compound; space group; case; functional; remark; IP [eV]
CaI2; P-3m1, trigonal; (0001) face; ML-r²SCAN+rVV10; -; 6.96
Al5P3Te3; Pc, monoclinic; (100) face; ML-r²SCAN+rVV10; -; 5.32
Li2GeSe2S; Cmc2_1, orthorhombic; (100) face; ML-r2SCAN; -; 5.95
TiMgK3Br9; P6_3, hexagonal; (10-10) face; ML-r2SCAN; -; 6.49
Sn3P4; Pnma, orthorhombic; (100) face; ML-r2SCAN; -; 5.39
RbSn2As3O12; R-3c, rhombohedral; (11-20) face; ML-r2SCAN; -; 7.66
NaCsS; P6_3/mmc, hexagonal; (20-21) face; ML-r2SCAN; -; 2.97
RaCa2O3; I-4c2; (001) surface; ML-r2SCAN; -; 3.22
HgRaPF; P4/nmm, tetragonal; (102) face; ML-r2SCAN; -; 3.46
ordered CdTe0.25S0.75; R3m, rhombohedral; (0001) face; ML-r2SCAN; -; 5.53
BaSm2CoS5; I4/mcm; (102) surface; ML-r2SCAN; 4f levels left out; 4.93
GeI2; Fd-3m, cubic; (111) face; ML-r2SCAN; -; 5.97
In2SrSe4; Cccm, orthorhombic; (011) face; ML-r2SCAN; -; 6.30
CrBiTe3; R-3, rhombohedral; (10-17) face; ML-r²SCAN+rVV10; -; 4.89
NpAc2Cs2S6; C2/m, monoclinic; (001) face; ML-r²SCAN+rVV10; -; 2.56
CdGeO3; C2/c, monoclinic; (010) face; ML-r2SCAN; -; 6.99